YAg3F7 (Cm) by ML-r²SCAN -> ΔH_f -2.34 eV/atom
PbS(100) (Fm-3m)/SrF2(111) (Fm-3m), coincidence cell 2 by ML-r2SCAN+rVV10 with HSE06 band edges -> VBM of PbS relative to SrF2 5.14 eV
NiAl(110) on Sc-terminated ScB2(11−21) by ML-r2SCAN+rVV10 (remark: this method failed a lab check) -> ideal work of separation 2.18 J m⁻²
amorphous S32Se68 by ML-r2SCAN with HSE06's shift (remark: a learned potential made the glass; this method failed a lab check) -> predicted Tauc-plot optical bandgap 1.71 eV
tetragonal Sr4Gd3YZnO11 (I4/m) by ML-r²SCAN -> electronic contribution to the dielectric constant from r2SCAN 3.95
monoclinic ordered Ge0.4375Si0.5625 (Pm), N-on-Ge substitution (NGe), in the growth regime where the defect forms most readily by ML-r2SCAN with HSE06 band edges (remark: further charges may be stable) -> formation energy with the Fermi level at midgap 3.78 eV
monoclinic Ba3Sr8Ta4IrO24 (C2/c) by ML-r²SCAN -> electron effective mass m* 8.4 m_0
a-Si0.12As0.22Te0.17Se0.49 by ML-r2SCAN+D3 (remark: a learned potential made the glass) -> form. energy -0.12 eV/atom
Sn(101)/1L PtS2 junction by ML-r2SCAN+rVV10 with HSE06 band edges (remark: this method failed a lab check) -> φ_Bn 0.78 eV
tetragonal Si5Ir4(301) slab (I4/mmm) by ML-r²SCAN -> E_vac − E_F 4.90 eV
junction between NaTaO3 and LaAl0.5Sc0.5O3, strained to BaSn0.5Ti0.5O3 (001) by an ML model of a dielectric-dependent hybrid+SOC (remark: this method failed a lab check) -> VBM of NaTaO3 relative to LaAl0.5Sc0.5O3 0.03 eV
Sr3Mo/a-ZrO2 by ML-r²SCAN (remark: a learned potential made the glass; this method failed a lab check) -> effective workfunction Φ_eff 3.55 eV